Machine-learning estimates, not calculations

Within ML-r2SCAN+rVV10, R-3m HgIn(10-14) on Pm-3m VTc(100) is found to have a work of separation of 3.07 J/m^2.

Within ML-r2SCAN+rVV10, Dy(0001) grown on Ta3AlC2(0001) is found to have a work of separation of 3.59 J/m^2.

Within ML-r2SCAN+rVV10, the Nb(110)–Li3PO4(110) interface (remark: this method failed a lab check: a work of adhesion's change between two substrates) is found to have a work of separation of 0.72 J/m^2.

Bi2Se3(0001) grown on ZnTe(111)A was studied in ML-r2SCAN+rVV10, where its work of separation equals 0.4 J/m^2.